Values estimated by a neural network for possibly hypothetical materials (not simulated directly):

We ran ML-r²SCAN+rVV10 on amorphous Si35.7Zr4O22.3N38 (remark: a learned potential made the glass) and found that its modulus of elasticity is 181 GPa.
When SbMg5As2 (space group Immm) is calculated with ML-r2SCAN meta-GGA, the bulk resistivity at room temperature is 59 μΩ·cm.
We ran ML-r2SCAN meta-GGA on Ta4Al12Ag7Pd (space group P4/mmm) and found that its G is 61 GPa.
We ran ML-r²SCAN+rVV10 with HSE06 band edges on I41md NbP(001) on P63mc ZnO(10-10) (remark: this method failed a lab check) and found that its Schottky barrier height for electrons is -0.09 eV.
When iron in an interstitial position in Al2(CN2)3 (space group R-3c) (growth conditions most conducive to defect formation) is calculated with ML-r²SCAN with HSE06 band edges (remark: further charges may be stable), the defect formation energy with E_F halfway between the VBM and CBM is 2.53 eV.
When β-AlIn0.5Ga0.5O3/β-Al0.5In0.25Ga1.25O3 on β-Sc2O3(001) is calculated with an ML model of a dielectric-dependent hybrid+SOC (remark: this method failed a lab check), the hole barrier from the first layer into the second layer is -0.08 eV.
We ran ML-r²SCAN+rVV10 on HfTeS4 (2L) (remark: this method failed a lab check) and found that its ideal work of separation is 0.256 J m⁻².
When amorphous In82Sn18 oxide is calculated with ML-r²SCAN+rVV10 (remark: a learned potential made the glass), the per-atom formation energy is -1.77 eV/atom.
When MoS2O9 (space group P-1) is calculated with ML-r2SCAN meta-GGA, the r2SCAN-calculated ε_inf is 3.03.
When a (210)-oriented surface of NbPdGe (space group Pnma) is calculated with ML-r2SCAN meta-GGA, the ΔE_ads(CO) at the r²SCAN level is -1.55 eV.
When a (11-26)-oriented surface of Mg3TeO6 (space group R-3) is calculated with ML-r2SCAN meta-GGA, the E_vac − E_VBM is 5.71 eV.
We ran ML-r2SCAN meta-GGA on RuHf on amorphous ZrO2 (remark: a learned potential made the glass; this method failed a lab check) and found that its WF_eff is 3.84 eV.
We ran ML-r2SCAN meta-GGA on KIn3Ag2S6 (space group Pna21) (at T = 300 K) and found that its isotope-pure lattice thermal conductivity (LTC) is 0.43 W/m-K.
We ran ML-r2SCAN meta-GGA on NdVCd2Si2B2 (space group I4/mmm) (remark: 4f levels left out) and found that its estimated band gap is 0.00 eV.
We ran ML-r2SCAN meta-GGA on Mo50Al12B38 metallic glass (remark: a learned potential made the glass; the modulus is about 15% above a fully relaxed glass's) and found that its modulus of elasticity is 246 GPa.
We ran an ML model of the study of adsorption in HSE06 (starting from r²SCAN's structures) on a (010)-oriented surface of TlBa2RhTa2O9 (space group Pmn21) and found that its energy of adsorption of HCOO from the Heyd–Scuseria–Ernzerhof (HSE06) functional is -1.32 eV.